# Values estimated by a neural network for possibly hypothetical materials

When Ag$_{3}$BaLaMg$_{5}$Pt$_{4}$ (P1, No. 1) is calculated with ML-r²SCAN, the elastic constant C$_{33}$ is 98 GPa.

When CdI$_{6}$Tl$_{4}$ (Im-3m, No. 229) is calculated with ML-HSE06, the predicted min. direct gap is 2.63 eV.